Neural-network predictions for materials that may not exist (not simulated directly)

[ML-r²SCAN with HSE06 band edges] YIr2 contact to Si(001) (remark: this method failed a lab check): electron barrier = 0.48 eV
[ML-r²SCAN with HSE06 band edges] Ni2Si contact to 4H-SiC(0001) (remark: this method failed a lab check): electron barrier = 1.54 eV
[ML-r²SCAN with HSE06 band edges] Lu3Si5 on AlGaN2(0001) (remark: this method failed a lab check): electron barrier = 1.57 eV
[ML-r²SCAN with HSE06 band edges] W5Si3 on Si(111), with segregated P (remark: this method failed a lab check): electron barrier = 0.41 eV
[ML-r²SCAN with HSE06 band edges] Sc3In on Ga2AsSb(001) (remark: this method failed a lab check): electron barrier = -0.15 eV
[ML-r²SCAN with HSE06 band edges] LaB6 contact to CdTe(001) (remark: this method failed a lab check): electron barrier = 0.31 eV
[ML-r²SCAN with HSE06 band edges] Mg5Ga2 contact to InAs(110) (remark: this method failed a lab check): electron barrier = -0.52 eV
[ML-r²SCAN with HSE06 band edges] FeB4 contact to GaSb(001) (remark: this method failed a lab check): electron barrier = 0.35 eV
[ML-r²SCAN with HSE06 band edges] InBi contact to AlN(10-10) (remark: this method failed a lab check): electron barrier = 2.71 eV
[ML-r²SCAN with HSE06 band edges] ZrVSi on diamond(110) (remark: this method failed a lab check): electron barrier = 4.30 eV
[ML-r²SCAN with HSE06 band edges] CaBi2 contact to Ge(111) (remark: this method failed a lab check): electron barrier = 0.51 eV
[ML-r²SCAN with HSE06 band edges] Sc contact to Ge(111) (remark: this method failed a lab check): electron barrier = 0.33 eV
[ML-r²SCAN with HSE06 band edges] Er3Si5 contact to N-terminated diamond(001) (remark: this method failed a lab check; 4f levels left out): electron barrier = 3.26 eV
[ML-r²SCAN with HSE06 band edges] ScGa contact to InAlP2(001) (remark: this method failed a lab check): electron barrier = 0.85 eV
[ML-r²SCAN with HSE06 band edges] Ni3Ge contact to CdSe(10-10) (remark: this method failed a lab check): electron barrier = -0.04 eV
[ML-r²SCAN with HSE06 band edges] NbCrN contact to AlGaN2(0001) (remark: this method failed a lab check): electron barrier = 1.41 eV
[ML-r²SCAN with HSE06 band edges] IrGe contact to AlN(000-1) (remark: this method failed a lab check): electron barrier = 2.76 eV
[ML-r²SCAN with HSE06 band edges] HfRh contact to GaN(0001) (remark: this method failed a lab check): electron barrier = 0.67 eV
[ML-r²SCAN with HSE06 band edges] V3Pt contact to Ge(110) (remark: this method failed a lab check): electron barrier = 0.58 eV
[ML-r²SCAN with HSE06 band edges] ScNi2 contact to AlGaAs2(110) (remark: this method failed a lab check): electron barrier = 0.69 eV
[ML-r²SCAN with HSE06 band edges] NbIr3 contact to Ge(111) (remark: this method failed a lab check): electron barrier = 0.63 eV
[ML-r²SCAN with HSE06 band edges] Zr2Pd contact to InAs(001) (remark: this method failed a lab check): electron barrier = -0.47 eV
[ML-r²SCAN with HSE06 band edges] ZrCr2 on 3C-SiC(001) (remark: this method failed a lab check): electron barrier = 0.40 eV
[ML-r²SCAN with HSE06 band edges] ScCo contact to F-terminated diamond(110) (remark: this method failed a lab check): electron barrier = 1.34 eV